According to ML-DFT-r2SCAN, SrTiF6 (Fm-3m) has a formation energy of -3.88 eV/atom.

At the ML-DFT-r2SCAN level, orthorhombic Ca5MgN (No. 71) shows a formation energy of -0.36 eV/atom.

According to ML-DFT-HSE06, Mg5Re2N8 (I-4m2) has a formation energy of -0.50 eV/atom.

At the ML-r2SCAN+U level, monoclinic KAlB2O4(OH)2 (No. 15) shows a formation energy of -2.43 eV/atom.